Sc<sub>2</sub>Zr<sub>3</sub>NbN<sub>6</sub> [C2/m]
functional: ML-r²SCAN
formation energy from the elements: -1.92 eV atom⁻¹